Provenance: each value below was estimated by a machine-learned model emulating the named method, and none was calculated or measured. Some random noise has been added.

Entry for Bi_O-Pt_Sn in α-tin(II) oxide (P4/nmm, tetragonal): ML-HSE06 binding energy (positive if bound) for neutral defects = about 2.7 eV.
ML-HSE06 predicts the binding energy of the complex (energy cost of separating the pair) for neutral pair from neutral constituents for a defect pair of a substitutional As impurity at the Ga site and a vanadium interstitial in gallium monophosphide to be 1.4 eV.
Modelling Cu (111) on B-terminated TaB2 (0001) (aluminium diboride structure) with 3/4 ML of C trapped beneath the film (remark: not checked against measurements) with ML-r²SCAN, one finds that the relaxed interfacial work of separation is about 0.9 J/m2.
The ML-HSE06 prediction for the total association energy (energy released when the vacancy and all dopants come together, all species neutral) of a monovacancy with one Sn and three B substituted in its first shell in Si (elemental silicon) is about 2.75 eV.
When the F_Si–Co_Si center in zincblende SiGe (an ordered alloy) is treated with ML-HSE06, the binding energy E_b (isolated defects minus complex) for neutral pair from neutral constituents is 1.6 eV.
Note that the ML-r²SCAN segregation energy (negative when the best interface site is more stable than a site inside the semiconductor) for substitutional Zn on the Si site at the interface of Si (110) with an overlayer of Ir2Si (remark: an idealized interface) is -1.7 eV.
Within the ML-r²SCAN approximation, the relaxed work of separation (impurity left on the energetically preferred surface) for the Cu (111)/MoO2 (010) (tugarinovite structure) stack with 3.7e14 atoms/cm² of F between the layers (remark: not checked against measurements) takes the value 0.9 J/m2.
The entry for the sodium–fluorine complex (Na_Ga–Fᵢ) in GaP records the ML-HSE06 binding energy (positive if they attract) (between neutral defects) as about 1.07 eV.
The short answer is that the ML-HSE06 association energy for neutral pair from neutral constituents (> 0 is attractive) for cobalt in an interstitial position adjacent to a phosphorus vacancy defect in zinc-blende indium phosphide is about 1.8 eV.
Using ML-r2SCAN+rVV10, we find that the relaxed work of separation (cost per unit area of detaching the film, with the impurity on the more favourable face) for the Rh (001)/SiC (10-10) (4H structure) interface with 1.3e15 H atoms per square centimetre (remark: this method failed its lab check) is 1.6 J/m2.
The value we adopt for the ML-r²SCAN segregation energy per dopant atom of an interface between Cu3Se2 and Si (100) containing an extra Pd atom between lattice sites (remark: an idealized interface) is about -0.88 eV.
The short answer is that the ML-HSE06 total complex binding energy (summed formation energies of the neutral constituents minus that of the neutral cluster) for a vacancy with three Al and one P on neighbouring lattice sites in diamond cubic Si (Fd-3m, #227) is 5.43 eV.
For the Te–H complex (Te_As–H_As) in zinc-blende AlAs, the binding energy Eb (neutral defects, > 0 is attractive) expected from ML-HSE06 is 1.9 eV.
If you need the neutral binding energy (referenced to the two isolated neutral defects, positive if pairing is favoured) for the Nb-on-Mo substitution immediately neighbouring C at a site normally held by Mo in 1L MoS2, ML-HSE06 gives about 1.0 eV.
The short answer is that the ML-HSE06 defect-pair binding energy for the first-neighbour pair formed by a single Ag adatom and F substituting for Se in 1L WSe2 (remark: all defects neutral) is 1.1 eV.
For reference, the ML-r²SCAN bulk-to-interface transfer energy (dopant energy at the best interface site minus that in the semiconductor) for an interstitial Ru atom at the junction of In and Si (110) (remark: an idealized interface) is -1.2 eV.
Based on ML-HSE06, the binding energy for neutral pair from neutral constituents (positive means attraction) for Ag on Ge's site next to interstitial Cr in zinc-blende SiGe (F-43m, an ordered alloy) is estimated at 1.64 eV.
